Estimated by a model fitted to DFT

Q: What does ML-HSE06 give for a Co interstitial defect next to F incorporated on the O sublattice in IGZO (space group P2/m) (ordered arrangement of the alloy atoms)?
A: The association energy (Fermi energy at the conduction band edge, isolated defects minus complex) is -0.25 eV.

Q: What does surrogate HSE06 give for La incorporated on the B sublattice next to Ge incorporated on the B sublattice in hexagonal boron nitride?
A: The association energy ((Ge$_{\mathrm{B}}$–La$_{\mathrm{B}}$)$^{-}$ from Ge$_{\mathrm{B}}^{-}$ + La$_{\mathrm{B}}^{0}$, isolated defects minus complex) is 0.71 eV.

Q: What does ML-predicted HSE06 give for Nb on Sn's site next to Si on Sn's site in rutile SnO2 (space group P42/mnm)?
A: The association energy ((Nb$_{\mathrm{Sn}}$–Si$_{\mathrm{Sn}}$)$^{+}$ from Nb$_{\mathrm{Sn}}^{+}$ + Si$_{\mathrm{Sn}}^{0}$, isolated defects minus complex) is 0.23 eV.

Task: estimate the ML-HSE06 result for Si incorporated on the In sublattice next to Na incorporated on the In sublattice in ZB indium(III) phosphide.
Answer: association energy ((Na$_{\mathrm{In}}$–Si$_{\mathrm{In}}$)$^{0}$ from Na$_{\mathrm{In}}^{-}$ + Si$_{\mathrm{In}}^{+}$, isolated defects minus complex) 0.58 eV

Q: What does estimated HSE06 give for Mn on Al's site next to S on O's site in alpha-Al2O3 (space group R-3c)?
A: The association energy (neutral pair from neutral constituents, isolated defects minus complex) is 0.88 eV.

Task: estimate the estimated HSE06 result for Li on Si's site next to Zr on Si's site in β-Si3N4 (space group P63/m).
Answer: association energy ((Li$_{\mathrm{Si}}$–Zr$_{\mathrm{Si}}$)$^{3-}$ from Li$_{\mathrm{Si}}^{3-}$ + Zr$_{\mathrm{Si}}^{0}$, isolated defects minus complex) 0.44 eV

Q: What does ML-predicted HSE06 give for substitutional Cl next to substitutional Al in diamond-cubic germanium?
A: The association energy (neutral pair from neutral constituents, isolated defects minus complex) is 1.8 eV.

Task: estimate the surrogate HSE06 result for Cd on Si's site next to interstitial N in diamond cubic Si (space group Fd-3m).
Answer: association energy (neutral pair from neutral constituents, isolated defects minus complex) 1.52 eV

Q: What does estimated HSE06 give for P incorporated on the Hf sublattice next to Nb incorporated on the Hf sublattice in monoclinic hafnia (space group P2$_1$/c)?
A: The association energy ((Nb$_{\mathrm{Hf}}$–P$_{\mathrm{Hf}}$)$^{0}$ from Nb$_{\mathrm{Hf}}^{0}$ + P$_{\mathrm{Hf}}^{0}$, isolated defects minus complex) is 0.43 eV.

Q: What does surrogate HSE06 give for Nb incorporated on the Ga sublattice next to C incorporated on the O sublattice in β-gallium(III) oxide (space group C2/m)?
A: The association energy (neutral pair from neutral constituents, isolated defects minus complex) is 1.51 eV.

Task: estimate the ML-HSE06 result for a Co interstitial defect next to Zr incorporated on the Sc sublattice in cubic scandia (space group Ia-3).
Answer: association energy ((Zr$_{\mathrm{Sc}}$–Co$_{\mathrm{i}}$)$^{2+}$ from Zr$_{\mathrm{Sc}}^{+}$ + Co$_{\mathrm{i}}^{+}$, isolated defects minus complex) -0.17 eV

Q: What does surrogate HSE06 give for N on O's site next to interstitial Cr in monoclinic ZrO2 (space group P21/c)?
A: The association energy (Fermi energy at mid-gap, isolated defects minus complex) is 1.12 eV.

Q: What does estimated HSE06 give for a Co interstitial defect next to O incorporated on the Ge sublattice in zincblende SiGe (ordered arrangement of the alloy atoms)?
A: The association energy ((O$_{\mathrm{Ge}}$–Co$_{\mathrm{i}}$)$^{+}$ from O$_{\mathrm{Ge}}^{0}$ + Co$_{\mathrm{i}}^{+}$, isolated defects minus complex) is 0.98 eV.

Q: What does ML-predicted HSE06 give for Ca on Si's site next to a vacancy of O in alpha-quartz SiO2 (space group P3221)?
A: The association energy (Fermi energy at the valence band edge, isolated defects minus complex) is 2.19 eV.

Q: What does ML-estimated HSE06 give for In incorporated on the Zr sublattice next to In incorporated on the Hf sublattice in HZO (space group Pc) (ordered arrangement of the alloy atoms)?
A: The association energy (neutral pair from neutral constituents, isolated defects minus complex) is 0.76 eV.

Q: What does surrogate HSE06 give for a vacancy on the O sublattice next to La incorporated on the Mg sublattice in rocksalt magnesia?
A: The association energy ((La$_{\mathrm{Mg}}$–V$_{\mathrm{O}}$)$^{3+}$ from La$_{\mathrm{Mg}}^{+}$ + V$_{\mathrm{O}}^{2+}$, isolated defects minus complex) is -0.75 eV.